ML estimates for possibly hypothetical materials:

formula  symmetry  case  functional  remark  result
Mn2Ni4AlSi  R-3m  -  ML-r2SCAN meta-GGA  -  G-modulus 69 GPa
Ga₂AsP/a-P₀.₈Zr₀.₂O₂.₄ interface  -  -  ML-r²SCAN with hybrid band edges  a learned potential made the glass; this method failed a lab check  conduction-edge offset (P₀.₈Zr₀.₂O₂.₄ minus Ga₂AsP) 3.16 eV
NbWB₂  Pmc2₁, #26  Nb vacancy migration, path: the easiest  ML-r²SCAN on a learned potential's paths  -  migration barrier 3.65 eV
amorphous As37In49Te14  -  -  ML-r²SCAN with HSE06's shift  a learned potential made the glass; this method failed a lab check  predicted Tauc gap 0.48 eV
a-Ca₆₂Sc₂₉Ti₉ (at.%)  -  -  ML-r2SCAN meta-GGA  a learned potential made the glass; the modulus is about 15% above a fully relaxed glass's  tensile modulus 22.1 GPa
ZnWO4  P-1  W and Zn on each other's sites, charge: 0  ML-r2SCAN meta-GGA  -  ΔE for site exchange of a nearby atom pair 4.05 eV
β-Al₀.₅In₀.₂₅Ga₁.₂₅O₃/β-Al₀.₅In₀.₅GaO₃ interface, strained to β-In₀.₂₅Ga₁.₇₅O₃ (010)  -  -  an ML model of a dielectric-dependent hybrid + spin-orbit coupling  this method failed a lab check  valence-band offset (β-Al₀.₅In₀.₂₅Ga₁.₂₅O₃ minus β-Al₀.₅In₀.₅GaO₃) -0.09 eV
TiP₂O₆F₂  P-3, #147  -  ML-r²SCAN+rVV10  -  hole effective mass 4.5 m_e